Pb(001) on Zr-ended ZrB2(0001) (aluminium diboride structure) was studied in ML-r2SCAN+rVV10 (remark: this method failed a lab check), where its ideal work of separation (W$_{sep}$) equals 2.54 J m⁻².

CuAu(101)/Li$_{2}$SiO$_{3}$(100) was studied in ML-r2SCAN+rVV10 (remark: this method failed a lab check), where its ideal work of separation (W$_{sep}$) equals 0.51 J m⁻².

Within ML-r2SCAN+rVV10, Pb(001) on KBr(001) (rock salt structure) (remark: this method failed a lab check) is found to have an ideal work of separation (W$_{sep}$) of 0.22 J m⁻².

Within ML-r2SCAN+rVV10, Pb(111) on Ti-ended Ti2GaC(0001) (211 MAX structure) (remark: this method failed a lab check) is found to have an ideal work of separation (W$_{sep}$) of 2.79 J m⁻².

Mo(110)/O-ended PdCoO$_{2}$(0001) was studied in ML-r2SCAN+rVV10 (remark: this method failed a lab check), where its ideal work of separation (W$_{sep}$) equals 4.39 J m⁻².

Within ML-r2SCAN+rVV10, Al(111)/TiN(110) (remark: this method failed a lab check) is found to have an ideal work of separation (W$_{sep}$) of 2.69 J m⁻².

Within ML-r2SCAN+rVV10, Ag(001)/SrMoO$_{4}$(001) (remark: this method failed a lab check) is found to have an ideal work of separation (W$_{sep}$) of 0.52 J m⁻².

Within ML-r2SCAN+rVV10, AgMg(110)/Sn-ended SrSnO$_{3}$(010) (remark: this method failed a lab check) is found to have an ideal work of separation (W$_{sep}$) of 1.97 J m⁻².

Within ML-r2SCAN+rVV10, Ni(001) on CaCO3(10−14) (calcite structure) (remark: this method failed a lab check) is found to have an ideal work of separation (W$_{sep}$) of 0.87 J m⁻².

CuPd(110)/Zr-ended ZrB$_{2}$(0001) was studied in ML-r2SCAN+rVV10 (remark: this method failed a lab check), where its ideal work of separation (W$_{sep}$) equals 4.72 J m⁻².

CoAl(110)/ZnF$_{2}$(110) was studied in ML-r2SCAN+rVV10 (remark: this method failed a lab check), where its ideal work of separation (W$_{sep}$) equals 0.80 J m⁻².

RuAl(110)/ε-TaN-structured TaN(11$\bar{2}$0) was studied in ML-r2SCAN+rVV10 (remark: this method failed a lab check), where its ideal work of separation (W$_{sep}$) equals 2.90 J m⁻².

Within ML-r2SCAN+rVV10, Sb(0001)/NbN(110) (remark: this method failed a lab check) is found to have an ideal work of separation (W$_{sep}$) of 1.40 J m⁻².

Al(001)/TaN-ended Ta$_{2}$N(11$\bar{2}$1) was studied in ML-r2SCAN+rVV10 (remark: this method failed a lab check), where its ideal work of separation (W$_{sep}$) equals 3.13 J m⁻².

Within ML-r2SCAN+rVV10, Ni(111)/Li$_{2}$O(111) (remark: this method failed a lab check) is found to have an ideal work of separation (W$_{sep}$) of 0.73 J m⁻².

Within ML-r2SCAN+rVV10, Ce(111) on Si-ended Ti3SiC2(0001) (312 MAX structure) (remark: this method failed a lab check) is found to have an ideal work of separation (W$_{sep}$) of 3.52 J m⁻².

Au(001)/NaF(110) was studied in ML-r2SCAN+rVV10 (remark: this method failed a lab check), where its ideal work of separation (W$_{sep}$) equals 0.53 J m⁻².

TiN(001)/Al-ended Ti$_{3}$AlC$_{2}$(0001) was studied in ML-r2SCAN+rVV10 (remark: this method failed a lab check), where its ideal work of separation (W$_{sep}$) equals 1.51 J m⁻².

Ru(0001)/Nb-ended Nb$_{2}$AlC(0001) was studied in ML-r2SCAN+rVV10 (remark: this method failed a lab check), where its ideal work of separation (W$_{sep}$) equals 5.89 J m⁻².

Within ML-r2SCAN+rVV10, Y(0001) on CaTiO3(001) (orthorhombic perovskite structure) (remark: this method failed a lab check) is found to have an ideal work of separation (W$_{sep}$) of 2.43 J m⁻².

TiAl(101)/NbSi$_{2}$(11$\bar{2}$1) was studied in ML-r2SCAN+rVV10 (remark: this method failed a lab check), where its ideal work of separation (W$_{sep}$) equals 3.55 J m⁻².

Ir(001)/RhSi(110) was studied in ML-r2SCAN+rVV10 (remark: this method failed a lab check), where its ideal work of separation (W$_{sep}$) equals 4.49 J m⁻².

Within ML-r2SCAN+rVV10, Sb(0001)/LaAlO$_{3}$(10$\bar{1}$0) (remark: this method failed a lab check) is found to have an ideal work of separation (W$_{sep}$) of 0.34 J m⁻².

Pd(111)/RhSi(110) was studied in ML-r2SCAN+rVV10 (remark: this method failed a lab check), where its ideal work of separation (W$_{sep}$) equals 3.73 J m⁻².